formula & theory & remark & result \\
\hline
Sr0.5Ca0.5TiO3/YInO3 interface, strained to Ba0.5Pb0.5Sn0.5Ti0.5O3 (001) & an ML model of a dielectric-dependent hybrid+SOC & this method failed a lab check & valence band offset Ev(Sr0.5Ca0.5TiO3) − Ev(YInO3) 0.19 eV \\
β-(In0.25Ga0.75)2O3/β-(In0.125Ga0.875)2O3 interface, strained to β-Ga2O3 (−201) & an ML model of a dielectric-dependent hybrid+SOC & this method failed a lab check & valence band offset Ev(β-In0.5Ga1.5O3) − Ev(β-In0.25Ga1.75O3) 0.18 eV \\
BaTiO3/Ba0.5Pb0.5SnO3 on Ba0.5Pb0.5ZrO3(001) & an ML model of a dielectric-dependent hybrid+SOC & this method failed a lab check & valence band offset Ev(BaTiO3) − Ev(Ba0.5Pb0.5SnO3) 0.47 eV \\
NaTaO3/CaSnO3 on La0.5Bi0.5AlO3(001) & an ML model of a dielectric-dependent hybrid+SOC & this method failed a lab check & valence band offset Ev(NaTaO3) − Ev(CaSnO3) 0.37 eV \\
PbTiO3/LaAlO3 on SrTiO3(001) & an ML model of a dielectric-dependent hybrid+SOC & this method failed a lab check & valence band offset Ev(PbTiO3) − Ev(LaAlO3) 1.17 eV \\
La0.5Y0.5ScO3/Ba0.5Ca0.5TiO3 interface, strained to K0.5Ag0.5TaO3 (001) & an ML model of a dielectric-dependent hybrid+SOC & this method failed a lab check & valence band offset Ev(La0.5Y0.5ScO3) − Ev(Ba0.5Ca0.5TiO3) -0.20 eV \\
Sr0.5Pb0.5SnO3/AgNb0.75Sb0.25O3 interface, strained to SrHf0.5Ti0.5O3 (001) & an ML model of a dielectric-dependent hybrid+SOC & this method failed a lab check & valence band offset Ev(Sr0.5Pb0.5SnO3) − Ev(AgNb0.75Sb0.25O3) 0.00 eV \\
Ba0.5Sr0.5Hf0.75Ti0.25O3/NaTa0.5Sb0.5O3 on Ba0.5Pb0.5TiO3(001) & an ML model of a dielectric-dependent hybrid+SOC & this method failed a lab check & valence band offset Ev(Ba0.5Sr0.5Hf0.75Ti0.25O3) − Ev(NaTa0.5Sb0.5O3) 0.28 eV \\
Ba0.5Sr0.5Zr0.25Hf0.75O3/SrHfO3 interface, strained to La0.5Y0.5ScO3 (001) & an ML model of a dielectric-dependent hybrid+SOC & this method failed a lab check & valence band offset Ev(Ba0.5Sr0.5Zr0.25Hf0.75O3) − Ev(SrHfO3) 0.02 eV \\
PbHf0.25Ti0.75O3/PbHfO3 on SrTiO3(001) & an ML model of a dielectric-dependent hybrid+SOC & this method failed a lab check & valence band offset Ev(PbHf0.25Ti0.75O3) − Ev(PbHfO3) 0.21 eV \\
Sr0.5Pb0.5Zr0.25Sn0.75O3/PbTiO3 interface, strained to CaZr0.5Ge0.5O3 (001) & an ML model of a dielectric-dependent hybrid+SOC & this method failed a lab check & valence band offset Ev(Sr0.5Pb0.5Zr0.25Sn0.75O3) − Ev(PbTiO3) -0.53 eV \\
CaTiO3/KNbO3 interface, strained to KNbO3 (001) & an ML model of a dielectric-dependent hybrid+SOC & this method failed a lab check & valence band offset Ev(CaTiO3) − Ev(KNbO3) 0.01 eV \\
PbZrO3/LaSc0.75In0.25O3 interface, strained to KTaO3 (001) & an ML model of a dielectric-dependent hybrid+SOC & this method failed a lab check & valence band offset Ev(PbZrO3) − Ev(LaSc0.75In0.25O3) 0.78 eV \\
LaInO3/CaZrO3 interface, strained to LaScO3 (001) & an ML model of a dielectric-dependent hybrid+SOC & this method failed a lab check & valence band offset Ev(LaInO3) − Ev(CaZrO3) 0.69 eV \\
PbSnO3/La0.5Bi0.5InO3 on LaYO3(001) & an ML model of a dielectric-dependent hybrid+SOC & this method failed a lab check & valence band offset Ev(PbSnO3) − Ev(La0.5Bi0.5InO3) -0.02 eV \\
KNbO3/SrHf0.5Ti0.5O3 interface, strained to BiIn0.75Lu0.25O3 (001) & an ML model of a dielectric-dependent hybrid+SOC & this method failed a lab check & valence band offset Ev(KNbO3) − Ev(SrHf0.5Ti0.5O3) 0.39 eV \\